Machine-learning estimates, not calculations

When the interstitial Ni atom with charge +2 in In0.5Ga0.5As, with In and Ga in alternate (001) planes (the real alloy is mostly random) is calculated with ML-r2SCAN, the long-range migration barrier is 0.56 eV.
We ran surrogate r2SCAN on S on interstitial sites in the -2 charge state in fluorite CaF2 and found that its migration barrier is 1.15 eV.
We ran ML-predicted HSE06 on the V_N-K_i pair in wurtzite GaN and found that its binding energy (positive if they attract) (v_N(0) + K_i(+1) → v_N–K_i(+1)) is 0.69 eV.
When the nearest-neighbour configuration of substitutional Fe on the In site and W at a site normally held by In in bixbyite In2O3 (Ia-3) is calculated with ML-HSE06, the neutral-state association energy is 1.53 eV.
When Cl on O's site next to Zr on O's site in m-ZrO2 is calculated with ML-predicted HSE06, the defect-pair binding energy for Cl_O(0) + Zr_O(-1) → Cl_O–Zr_O(-1) is 1.03 eV.
When Cd interstitial with charge +2 in Cu2O (cuprite) is calculated with estimated r2SCAN, the hopping barrier for long-range diffusion is 0.36 eV.
When the Fe_Si–V_Si complex in NiSi (orthorhombic) is calculated with ML-estimated r2SCAN, the rate-limiting migration barrier is 1.75 eV.
When the C_O-Y_Sn complex in litharge-type SnO is calculated with ML-predicted HSE06, the neutral complex dissociation energy is 0.07 eV.
When substitutional Cl on the O site and Ta at a site normally held by Ga side by side in β-Ga2O3 is calculated with ML-estimated HSE06, the binding energy for Cl_O(+1) + Ta_Ga(+2) → Cl_O–Ta_Ga(+3) is -1.13 eV.
When a complex of the Si vacancy and an extra, interstitial N atom in SiGe, ordered as zinc blende (the real alloy is random) is calculated with surrogate HSE06, the binding energy (positive if they attract) (between neutral defects) is 1.87 eV.
We ran ML-HSE06 on a complex of substitutional Mo on the Si sublattice and P on the C site in 4H-SiC and found that its binding energy (attraction positive) for Mo_Si(+1) + P_C(+1) → Mo_Si–P_C(+2) is -0.04 eV.
When the As_N-As_N pair in wurtzite AlN is calculated with ML-predicted HSE06, the energy gain upon As_N(+1) + As_N(+2) → As_N–As_N(+3) is 0.98 eV.
When the F_O-Si_Zr pair in Hf0.5Zr0.5O2 in hafnia's polar orthorhombic form, with Hf and Zr in alternate (001) planes is calculated with ML-estimated HSE06, the binding energy (positive if they attract) (F_O(-1) + Si_Zr(-2) → F_O–Si_Zr(-3)) is 0.8 eV.
When C on Cd's site next to Nb on Cd's site in zinc-blende CdTe is calculated with ML-HSE06, the binding energy with the Fermi level at the valence band's top is -0.28 eV.
When a F_S substitution paired with an extra, interstitial K atom in bulk 2H-MoS2 is calculated with surrogate HSE06, the energy released by the reaction F_S(-1) + K_i(+1) → F_S–K_i(0) is 0.77 eV.
When a complex of a Ge_C substitution and a Sb_C substitution in diamond is calculated with estimated HSE06 (remark: shallow levels aren't counted), the energy of the +2/+1 transition below the conduction band bottom is 5.19 eV.